Estimates, from a fitted model

# ML-estimated thermal conductivity [W/(m K)]; ML-estimated shear modulus μ [gigapascals]
K0.68Co0.21Ag0.09PbTe2: 0.51 13
InMn₂Ca₂O₃F₅: 2.32 42
LiCaSn: 7.7 25
Nb₂Sr₃Se₈: 0.68 20
V₀.₄P₁.₆O₅: 3.39 31
Mn₆Gd: 5.6 57
Ta2NiS6: 8.4 30
Cd₀.₄₆Sr₀.₅₄F₂: 2.06 30
CuCr₀.₉₃Sn₁.₀₇S₄: 1.27 34
Zn₀.₈₅Cd₀.₁₅F₂: 3.27 34
In₂Cs₃I₆Br₃: 0.311 5.5
Hg₀.₉₂Cd₀.₀₈Te: 1.01 14
As₂Cr: 6.4 80
Bi₅LiTe₄Se₄: 0.61 18
KSrGe2ScO7: 2.07 39
TaLiN2: 6.9 100